ML-r²SCAN+rVV10 with HSE06 band edges predicts that a Co(0001)/SrHfO3(001) (orthorhombic perovskite type) stack has an n-SBH of 1.97 eV.
ML-r²SCAN gives TaVMo2B4 (space group Amm2) a shear modulus μ of 217 GPa.
ML-r²SCAN+rVV10 gives amorphous Ni66P22La12 oxide (remark: a learned potential made the glass) a formation energy of -2.28 eV/atom.
ML-r²SCAN with hybrid band edges gives Al0.9P0.1O0.91N0.39 on top of GaN (remark: a learned potential made the glass; this method failed a lab check) a conduction band discontinuity ΔE_c (positive if higher in the insulator) of 2.32 eV.